Estimated by a model fitted to DFT

| Crystal | Method | Remark | Work of separation [J/m^2] |
|---|---|---|---|
| Fe(110) (Im-3m)/Mo2N(100) (I4_1/amd) stack | surrogate r²SCAN+rVV10 | - | 4.1 |
| Ca(111)–MgCO3(10−14) (calcite type) interface | surrogate r²SCAN+rVV10 | this method failed a lab check: a work of adhesion's change between two substrates | 0.6 |
| Ti(0001) on B-ended NbB2(0001) (aluminium diboride structure) | surrogate r²SCAN+rVV10 | this method has passed no lab check, and failed one on pairs that react | 7.2 |
| BaSb2O6(10-11) (P-31m)/HgCdTe2(100) (P-4m2) [zincblende (110)] stack | surrogate r²SCAN+rVV10 | - | 0.4 |
| Fm-3m YB12(110) on Ia-3 Tm2O3(110) | surrogate r²SCAN+rVV10 | this method failed a lab check: work of separation | 2.7 |
| Au(111)–Ga2O3(0001) (corundum structure) interface | surrogate r²SCAN+rVV10 | this method failed a lab check: a work of adhesion's change between two substrates | 0.8 |
| Pm-3n Nb3Sn(110) on Pm-3m LaAlO3(110) | surrogate r²SCAN+rVV10 | this method failed a lab check: work of separation | 2.2 |
| PdTe2(0001) (P-3m1)/InP(111)B (F-43m) stack | surrogate r²SCAN+rVV10 | this method failed a lab check: work of separation | 0.7 |
| TmTl(110) (Pm-3m)/Ti5Te4(110) (I4/m) stack | surrogate r²SCAN+rVV10 | - | 1.2 |
| LiC(011) (Immm)/DyNiSb(100) (F-43m) stack | surrogate r²SCAN+rVV10 | - | 1.1 |
| Cmce Ga(100) on P63/mmc MnAs(10-10) | surrogate r²SCAN+rVV10 | - | 1.1 |
| Ir(001) on TaC(001) (rock salt structure) | surrogate r²SCAN+rVV10 | this method has passed no lab check, and failed one on pairs that react | 4.2 |
| Cmcm SrSn(111) on Fm-3m InTe(110) | surrogate r²SCAN+rVV10 | - | 1 |
| AlSb(111)B (F-43m)/RbSmSe2(0001) (R-3m) stack | surrogate r²SCAN+rVV10 | - | 0.4 |
| Ir3Ge7(100) (Im-3m)/VIr3(100) (Pm-3m) stack | surrogate r²SCAN+rVV10 | - | 4.2 |
| Ca(111)–NaTaO3(001) (orthorhombic perovskite type) interface | surrogate r²SCAN+rVV10 | this method failed a lab check: a work of adhesion's change between two substrates | 1.6 |
| Rh(001) on Ta2O5(110) (B-type pentoxide structure) | surrogate r²SCAN+rVV10 | this method failed a lab check: a work of adhesion's change between two substrates | 1.5 |
| MgB2(0001) (P6/mmm)/Cu2ZnGeSe4(103) (I-42m) stack | surrogate r²SCAN+rVV10 | this method failed a lab check: work of separation | 1.5 |
| Ga(001) (Cmce)/LaSn3(111) (Pm-3m) stack | surrogate r²SCAN+rVV10 | - | 1.3 |
| C(0001) (P6_3/mmc)/TbAs(100) (Fm-3m) stack | surrogate r²SCAN+rVV10 | - | 0.1 |
| Pm-3m LaZn(111) on Pm-3m TbHg(110) | surrogate r²SCAN+rVV10 | - | 2 |
| PrOCl(001) (P4/nmm)/LiC(011) (Immm) stack | surrogate r²SCAN+rVV10 | - | 0.2 |
| Zr3O(11-23) (R-3c)/CoSi(100) (P2_13) stack | surrogate r²SCAN+rVV10 | - | 4.1 |
| ThP(100) (Fm-3m)/ScPt3(111) (Pm-3m) stack | surrogate r²SCAN+rVV10 | - | 2.8 |
| I4/mcm Zr2Ni(101) on Cmcm Pd3Te2(110) | surrogate r²SCAN+rVV10 | - | 3.8 |
| BeS(111)A (F-43m)/Sm2O2S(0001) (P-3m1) stack | surrogate r²SCAN+rVV10 | - | 1.6 |
| TaSi2(10-10) (P6_422)/Ag(110) (Fm-3m) stack | surrogate r²SCAN+rVV10 | - | 2.2 |
| CoSi2(111) (Fm-3m)/CdTe(110) (F-43m) stack | surrogate r²SCAN+rVV10 | this method failed a lab check: work of separation | 0.9 |
| P-3m1 PdTe2(0001) on P63/mmc Ti2AlN(0001) | surrogate r²SCAN+rVV10 | - | 3 |
| Pm-3m ScPt3(100) on Fm-3m BaO(100) | surrogate r²SCAN+rVV10 | this method failed a lab check: work of separation | 2 |
| HfSe3(101) (P2_1/m)/SrMnO3(100) (Pm-3m) stack | surrogate r²SCAN+rVV10 | - | 0.8 |
| Zr2Si(001) (I4/mcm)/LaTe(100) (Fm-3m) stack | surrogate r²SCAN+rVV10 | - | 1.8 |